Approximate values from a learned model for possibly hypothetical materials:

Within ML-r2SCAN, K₂SnF₆ in P3̄1m (remark: without LO-TO splitting) is found to have a highest Γ-point phonon frequency of 555 cm⁻¹.
LaSF(001) (P4/nmm)/CaSnO₃(010) (Pnma) was studied in ML-r2SCAN+rVV10 (remark: this method failed a lab check), where its ideal work of separation equals 1.50 J/m².